Estimated by a model fitted to DFT

## Ga (010) bonded to B-terminated ScB₂ (0001) (aluminium diboride type)
estimated r²SCAN+rVV10 results
remark: this method has passed no lab check, and failed one on pairs that react
work of separation: 3.13 J m-2

## C2/m SrBi2O4(100) on Pmn21 Te2SO7(010)
estimated r²SCAN+rVV10 results
work of separation: 0.14 J m-2

## Tm (101̄1) (P6₃/mmc)/Ni₃C (101̄4) (R3̄c) interface
estimated r²SCAN+rVV10 results
work of separation: 4.43 J m-2

## MgPd (111) (Pm3̄m)/BaMg₂As₂ (0001) (P3̄m1) interface
estimated r²SCAN+rVV10 results
remark: this method failed a lab check: work of separation
work of separation: 2.19 J m-2